{"compound": "Sr₂GaRhO₅ (strontium gallium rhodium oxide)", "space_group": "P2₁", "method": "ML-r²SCAN+U", "effective hole mass for density of states calculations [m_0]": 7.5}
{"compound": "ZnTl₂F₈ (zinc thallium fluoride)", "space_group": "C2/m", "method": "ML-r2SCAN meta-GGA", "frequency of the strongest IR mode [cm^-1]": 385}
{"compound": "CsRbLi2SnSe4", "space_group": "P-1", "method": "ML-r²SCAN with spin–orbit coupling", "valence-band linear Rashba/Dresselhaus spin-splitting coefficient [eV Å]": 0.0000}
{"compound": "ZrS₂O₈", "space_group": "C2/c", "method": "ML-r2SCAN meta-GGA", "66 component of the elastic stiffness tensor in Voigt notation [GPa]": 26.5}